The following values are all machine-learning estimates of the named functional's results, rather than calculations or measurements. Some random noise has been added.

For reference, the ML-predicted r2SCAN+rVV10 work of separation after relaxation for the Cr(110)/Ta2C(01-12) (anti-CdI2 structure) interface after the addition of 1/4 ML of Ti (remark: this method has passed no lab check, and failed one on pairs that react) is 3.9 J/m2.
Entry for the Ni(001)/TiO2-ended cubic perovskite-type BaTiO3(001) interface after the addition of C impurities at 5.0e14 cm⁻² (remark: this method failed a lab check: a work of adhesion's change between two substrates): ML-predicted r2SCAN+rVV10 relaxed film-substrate work of separation = 1.4 J/m².
ML-predicted r2SCAN+rVV10 predicts the work of adhesion (energy per area to part the interface into relaxed surfaces, leaving the impurity where the energy is lower) for an interface holding 1.1e15 O atoms per square centimetre between Zn(0001) and scheelite-type SrMoO4(001) (remark: this method failed a lab check: a work of adhesion's change between two substrates) to be 0.3 J/m2.
For the relaxed work of separation for NiAl(110) on fluorite-type CoSi2(111) with 0.81 ML of F between them (remark: not checked against measurements), the ML-predicted r2SCAN value is 0.7 J/m2.
The ML-predicted r2SCAN relaxed separation energy per unit area for B-ended ZrB2(0001) (aluminium diboride structure) coated with Sn(100), with 0.75 ML of F at the boundary (remark: not checked against measurements) is 1.0 J/m².
The ML-predicted r2SCAN prediction for the work of separation (relaxed separated slabs minus the joined interface, per unit area, with the impurity on its preferred side) of a film of Ni(111) on Y2SiO5(-111) (X2 oxyorthosilicate structure) with O at an areal density of 9.2 nm^-2 at the interface (remark: not checked against measurements) is 0.8 J/m².
With ML-predicted r2SCAN, the relaxed work of separation for Mg(0001) on Sc2O3(110) (bixbyite structure) with 2.2 atoms of Zr per square nanometre trapped beneath the film (remark: not checked against measurements) is about 1.0 J/m2.
Property: separation energy per unit area (after relaxation, impurity kept on the side that minimizes the energy); system: the Al(001)/B-ended AlB2(0001) (aluminium diboride structure) interface after the addition of a sheet density of 5.4e14 H atoms per cm² (remark: this method has passed no lab check, and failed one on pairs that react); ML-predicted r2SCAN+rVV10 value: 2.0 J/m².
System: the Sn(100)-on-rock salt-type HfN(001) interface carrying Si at a coverage of 0.58 ML (remark: not checked against measurements); functional: ML-predicted r2SCAN; relaxed film-substrate work of separation: about 0.6 J/m2.
For the work of separation after relaxation of rutile-type TiO2(110) coated with Ni(001), with an amount of N equivalent to 0.38 ML at the boundary (remark: not checked against measurements), ML-predicted r2SCAN yields about 0.14 J/m2.
The ML-predicted r2SCAN+rVV10 result for the relaxed work of separation of TiB(101) (FeB structure) coated with NiAl(110), with a sheet density of 5.8e14 Cl atoms per cm² at the boundary (remark: this method has passed no lab check, and failed one on pairs that react) is 0.31 J/m².
Within ML-predicted r2SCAN+rVV10, the impurity-modified work of separation for Ir(111) deposited over 4.2e14 C atoms per square centimetre on rock salt-type TaN(001) (remark: this method has passed no lab check, and failed one on pairs that react) comes to 3.55 J/m2.
